Predictions of a model fitted to DFT for known or invented materials.

ML-HSE06 with spin-orbit coupling where it matters, over all directions run on SrCu2SnTe3Se (#4), carriers: electrons finished: electron band mass = 0.35 m_e
ML-DFT-r2SCAN run on Sr5(PO4)3I (#19) finished: electron band mass = 0.47 m_e
ML-r2SCAN+rVV10, without spin-orbit coupling, over all directions run on Y2Cu3Au3S6 (#4) finished: electron band mass = 0.58 m_e
ML-r2SCAN+rVV10 run on Th8SbAs3O4N4 (#156) finished: electron band mass = 0.60 m_e
ML-r2SCAN+rVV10 run on C4H6CuO6 (#14) finished: electron band mass = 19.3 m_e
ML-DFT-r2SCAN run on ScTaRh2Bi2 (#31) finished: electron band mass = 0.78 m_e
ML-DFT-r2SCAN run on KScSnS4 (P21) finished: electron band mass = 1.07 m_e
ML-DFT-r2SCAN run on La3Hg2Bi2As3O17 (#61) finished: electron band mass = 0.76 m_e
ML-r2SCAN+rVV10 run on Zr3TeCl7 (P-3m1) finished: electron band mass = 4.3 m_e
ML-DFT-r2SCAN run on NaLa4AuO8 (#65) finished: electron band mass = 1.31 m_e
ML-r2SCAN+rVV10 run on CsKAu4P2 (#119) finished: electron band mass = 0.240 m_e
ML-DFT-r2SCAN run on SrAl4O6 (#163) finished: electron band mass = 0.70 m_e